Within ML-DFT-r2SCAN, Hf4MoTe3 in R-3m is found to have a modulus of rigidity of 38 GPa. Within ML-DFT-r2SCAN, orthorhombic AgAl3Ge6 in #51 is found to have a modulus of rigidity of 42 GPa.